{"compound": "R-3m Pt3Te4(0001)/P-3m1 SnSe2(0001)", "method": "ML-r2SCAN+rVV10 with HSE06 band edges", "remark": "this method failed a lab check", "n-type Schottky barrier height [eV]": 0.1}
{"compound": "monolayer BiOI on ZrSiS", "method": "ML-r2SCAN+rVV10", "unrelaxed separation energy per unit area [J/m2]": 0.3}
{"compound": "S-Ge-Si glass (33 at.% Ge and 12 at.% Si, balance S)", "method": "an ML model of a learned potential", "mass density [g/cm³]": 2.8}
{"compound": "AuYO2", "space_group": "Pnma", "method": "ML-r2SCAN meta-GGA", "E_f [eV/atom]": -2.4}
{"compound": "PaBa2N3", "space_group": "C2/m", "method": "ML-r2SCAN+rVV10", "εs": 71}
{"compound": "MoV2NbTe8", "space_group": "Pmm2", "method": "ML-r2SCAN+rVV10", "shear modulus μ [GPa]": 22}
{"compound": "Pm-3m Rb3AuO(100) on top of I41/amd TaBO4(110)", "method": "ML-r2SCAN+rVV10", "remark": "this method failed a lab check", "work of interfacial separation [J/m2]": 1.0}
{"compound": "BaCaAg4Bi2", "space_group": "R-3m", "method": "ML-r2SCAN+rVV10", "intraband plasma frequency [eV]": 2.6}